Estimated by a model fitted to DFT

surrogate r²SCAN+rVV10 run on P-6m2 WC(10-10) on P-3m1 Ba5Ta4O15(0001) (remark: this method failed a lab check: work of separation) finished: work per unit area to separate the interface into two free surfaces = 0.6 J m⁻²
surrogate r²SCAN+rVV10 run on P4/mbm Hf₃Ge₂(100)/P3̄m1 SrMg₂N₂(101̄1) interface (remark: this method failed a lab check: work of separation) finished: work per unit area to separate the interface into two free surfaces = 2.2 J m⁻²